Surrogate-model predictions

ML-predicted r²SCAN+rVV10 predicts that the cubic SrTiO3(100)/cubic AgCl(100) interface has a work per unit area to separate the interface into two free surfaces of 1.1 J/m2.
ML-predicted r²SCAN+rVV10 gives a Ni(111) coating on Ti-ended Ti2AlN(0001) (211 MAX structure) (remark: this method has passed no lab check, and failed one on pairs that react) a reversible work per unit area to separate the interface into two free surfaces of 5.6 J/m2.
ML-predicted r²SCAN+rVV10 gives the monoclinic Ta2Te3(20-1)/orthorhombic Pd3Te2(110) interface a work per unit area to separate the interface into two free surfaces of 0.6 J/m2.
ML-predicted r²SCAN+rVV10 gives the hexagonal PtSb(10-10)/cubic TmMg(100) interface a work per unit area to separate the interface into two free surfaces of 2.9 J/m2.
ML-predicted r²SCAN+rVV10 predicts that the orthorhombic TiGe2(010)/orthorhombic Ca3VN3(001) interface (remark: this method failed a lab check: work of separation) has a work per unit area to separate the interface into two free surfaces of 1.6 J/m2.
ML-predicted r²SCAN+rVV10 gives the trigonal Te(10-10)/rhombohedral RbYS2(10-14) interface a work per unit area to separate the interface into two free surfaces of 0.4 J/m2.
ML-predicted r²SCAN+rVV10 gives the tetragonal AgAuF4(112)/rhombohedral RbHoO2(10-14) interface a work per unit area to separate the interface into two free surfaces of 1 J/m2.
ML-predicted r²SCAN+rVV10 predicts that the hexagonal Co(10-10)/cubic CaTe(100) interface (remark: this method failed a lab check: work of separation) has a work per unit area to separate the interface into two free surfaces of 1.2 J/m2.
ML-predicted r²SCAN+rVV10 predicts that the monoclinic CuAl(001)/tetragonal CoPt(001) interface has a work per unit area to separate the interface into two free surfaces of 4 J/m2.
ML-predicted r²SCAN+rVV10 predicts that the hexagonal Ti5Si3(10-10)/cubic PtSn2(110) interface has a work per unit area to separate the interface into two free surfaces of 2.8 J/m2.
ML-predicted r²SCAN+rVV10 gives P4/mmm NbRu(111) on Pmmn Cu3Sn(100) a work per unit area to separate the interface into two free surfaces of 3.6 J/m2.
ML-predicted r²SCAN+rVV10 gives I41/amd Sn(100) on Pmc21 ScAlN2(100) [wurtzite (11-20)] (remark: this method failed a lab check: work of separation) a work per unit area to separate the interface into two free surfaces of 1.2 J/m2.
ML-predicted r²SCAN+rVV10 predicts that the orthorhombic CaBr2(100)/tetragonal ThOTe(001) interface has a work per unit area to separate the interface into two free surfaces of 0.2 J/m2.
ML-predicted r²SCAN+rVV10 gives Fe(110) on V2O5(001) (shcherbinaite structure) (remark: this method failed a lab check: a work of adhesion's change between two substrates) a reversible work per unit area to separate the interface into two free surfaces of 1.6 J/m2.
ML-predicted r²SCAN+rVV10 gives the orthorhombic Pt2Ge3(001)/hexagonal Co(0001) interface a work per unit area to separate the interface into two free surfaces of 3 J/m2.
ML-predicted r²SCAN+rVV10 predicts that the rhombohedral MoB2(10-14)/tetragonal Sn(110) interface has a work per unit area to separate the interface into two free surfaces of 2 J/m2.
ML-predicted r²SCAN+rVV10 predicts that the marcasite-type NiSb2(010)/rhombohedral TlSbTe2(11-20) interface (remark: this method failed a lab check: work of separation) has a work per unit area to separate the interface into two free surfaces of 0.5 J/m2.
ML-predicted r²SCAN+rVV10 gives K(110) on C(001) (diamond structure) (remark: this method failed its lab check) a reversible work per unit area to separate the interface into two free surfaces of 1 J/m2.
ML-predicted r²SCAN+rVV10 predicts that a Re(0001) coating on Ta-ended TaB2(0001) (aluminium diboride structure) (remark: this method has passed no lab check, and failed one on pairs that react) has a reversible work per unit area to separate the interface into two free surfaces of 5.7 J/m2.
ML-predicted r²SCAN+rVV10 predicts that the cubic PdCu3(110)/orthorhombic TiGe2(010) interface has a work per unit area to separate the interface into two free surfaces of 3 J/m2.
ML-predicted r²SCAN+rVV10 predicts that the cubic ScPt3(100)/tetragonal BaTiO3(100) interface (remark: this method failed a lab check: work of separation) has a work per unit area to separate the interface into two free surfaces of 2.5 J/m2.
ML-predicted r²SCAN+rVV10 gives the cubic LaSn3(100)/orthorhombic TiP2S6(110) interface (remark: this method failed a lab check: work of separation) a work per unit area to separate the interface into two free surfaces of 1.2 J/m2.
ML-predicted r²SCAN+rVV10 predicts that Pm-3m HfRu(110) on Fm-3m PbTe(100) (remark: this method failed a lab check: work of separation) has a work per unit area to separate the interface into two free surfaces of 1.8 J/m2.
ML-predicted r²SCAN+rVV10 predicts that the half-Heusler TmNiSb(100)/cubic CdTe(100) interface has a work per unit area to separate the interface into two free surfaces of 1.5 J/m2.
ML-predicted r²SCAN+rVV10 predicts that the orthorhombic Ta5B6(010)/hexagonal Nb3S4(10-10) interface has a work per unit area to separate the interface into two free surfaces of 2.6 J/m2.
ML-predicted r²SCAN+rVV10 gives I4/mcm Ta2Si(211) on I4/mmm TiAl3(001) a work per unit area to separate the interface into two free surfaces of 3.8 J/m2.
ML-predicted r²SCAN+rVV10 gives a Pb(111) coating on WSi-ended W5Si3(110) (W5Si3 structure) (remark: this method has passed no lab check, and failed one on pairs that react) a reversible work per unit area to separate the interface into two free surfaces of 2.1 J/m2.
ML-predicted r²SCAN+rVV10 gives the orthorhombic Hf3AlN(001)/orthorhombic FeSe2(001) interface (remark: this method failed a lab check: work of separation) a work per unit area to separate the interface into two free surfaces of 2.9 J/m2.
ML-predicted r²SCAN+rVV10 predicts that the cubic SrMg(100)/rhombohedral KNdTe2(10-14) interface (remark: this method failed a lab check: work of separation) has a work per unit area to separate the interface into two free surfaces of 0.7 J/m2.
ML-predicted r²SCAN+rVV10 gives the cubic HfC(100)/cubic MgAg(100) interface a work per unit area to separate the interface into two free surfaces of 2.6 J/m2.
ML-predicted r²SCAN+rVV10 gives I4/m Ti4O5(001) on Fm-3m PbS(100) (remark: this method failed a lab check: work of separation) a work per unit area to separate the interface into two free surfaces of 1.2 J/m2.
ML-predicted r²SCAN+rVV10 gives the L12 ThRh3(110)/cubic Ge(110) interface (remark: this method failed a lab check: work of separation) a work per unit area to separate the interface into two free surfaces of 4.3 J/m2.